Surrogate-model predictions for real and hypothetical materials (not calculations):

| Compound | Symmetry | System | Functional | Result |
|---|---|---|---|---|
| Na$_{2}$CaRu$_{4}$P$_{4}$ | I4/mmm | - | ML-r2SCAN | permittivity at 633 nm (ε2) 12.0 |
| La$_{15}$LuO$_{24}$ | C2 | at a temperature of 300 K | ML-r2SCAN | heat capacity weighted anharmonic linewidth percent of frequency 2.18 |
| RbSbF6 | Pccn | - | ML-r2SCAN | strongest infrared line's intensity 250 km/mol |
| CaPt3As | P4/nmm | - | ML-r2SCAN | isochoric specific heat at 298 K 0.172 J/(g K) |
| HfZr2GaTi8 | R3m | - | ML-r2SCAN | mean sound speed 2.98 km/s |
| NdSbMo5O12 | Pm | - | ML-r2SCAN+U | longitudinal sound speed 5.63 km/s |
| C$_{20}$H$_{24}$CaN$_{2}$O$_{4}$ | P1 | - | ML-r2SCAN+rVV10 | bulk over shear modulus 2.44 |
| Ta$_{2}$Fe$_{3}$Al | P6$_{3}$/mmc | - | ML-r2SCAN | permittivity at 633 nm (ε2) 26.4 |
| BaSr7ZrSi3O16 | R-3 | - | ML-r2SCAN | vibrational free energy (1000 K) -248 meV/atom |
| NaAg5Au7 | Imm2 | - | ML-r2SCAN | states at the Fermi level 0.244 per eV per atom |
| La3Ag4Cu2 | C2/m | - | ML-r2SCAN | least unscreened plasma energy over polarisations 3.73 eV |
| Ca2Ga2S5 | P-3m1 | - | ML-r2SCAN+rVV10 | vibrational free energy (298 K) -1 meV/atom |